an ML model of a learned potential predicts that amorphous Si$_{18.2}$La$_{14.2}$Al$_4$O$_{63.6}$ has a mass per unit volume of 4.1 g/cm³.
an ML model of a learned potential gives amorphous silicon-selenium-sulfur (17 at.% Si, 8 at.% Se and 75 at.% S) a mass per unit volume of 1.9 g/cm³.
an ML model of a learned potential gives amorphous silicon-antimony-sulfur (21 at.% Si, 29 at.% Sb and 50 at.% S) a mass per unit volume of 3.1 g/cm³.
an ML model of a learned potential gives amorphous Al$_{25.7}$Si$_{13.2}$O$_{53.1}$N$_{7.9}$ a mass per unit volume of 2.8 g/cm³.
an ML model of a learned potential gives amorphous gallium-arsenic-tellurium-selenium (14 at.% Ga, 28 at.% As, 25 at.% Te and 33 at.% Se) a mass per unit volume of 4.8 g/cm³.
an ML model of a learned potential predicts that amorphous arsenic-antimony-tellurium (46 at.% As, 10 at.% Sb and 44 at.% Te) has a mass per unit volume of 5.5 g/cm³.
an ML model of a learned potential gives amorphous Si69Ti16Sc15 oxide a mass per unit volume of 2.5 g/cm³.
an ML model of a learned potential gives amorphous silicon-antimony-tellurium-selenium (15 at.% Si, 7 at.% Sb, 63 at.% Te and 15 at.% Se) a mass per unit volume of 4.9 g/cm³.